# Neural-network predictions for materials that may not exist

We ran ML-r2SCAN+U on the (010) surface of WF5 [Pca21] and found that its surface energy is 0.09 J/m^2.

When a (0001)-oriented AlCl₉Li₆ surface [P3̄1m] (from the bulk band edges) is calculated with ML-hybrid DFT (HSE06), the ionization potential (IP) is 8.78 eV.

We ran ML-r2SCAN with HSE06 band edges on the GaN(101̄0)/Hf₄CuSi₄ interface (remark: this method failed a lab check) and found that its n-SBH is 0.63 eV.

When the Ag(110)–ML α-In₂Se₃ (tetrahedral In down) interface is calculated with ML-r2SCAN+rVV10 with HSE06 band edges (remark: this method failed a lab check), the n-SBH is 0.11 eV.